Properties predicted by machine learning for materials that may not exist

Calculations on a (210)-oriented ordered Mn₂Si₀.₂₅Ge₀.₇₅ surface (space group Fm-3m) with ML-r²SCAN yield a surface energy of 1.36 J/m². With ML-r2SCAN+rVV10 with HSE06 band edges, we obtain for monolayer h-BN on ZrSiS (remark: this method failed a lab check) an electron barrier of 3.70 eV. With ML-r2SCAN+U and HSE06, we obtain for Zn₂InWO₆ (space group P2₁/c) a static dielectric constant of 29.8. Calculations on In0.6875Al0.3125As/GaAs0.5625Sb0.4375 on AlP0.375Sb0.625(110) with ML-HSE06+SOC (remark: this method failed a lab check) yield an electron barrier from the first layer into the second of 0.07 eV.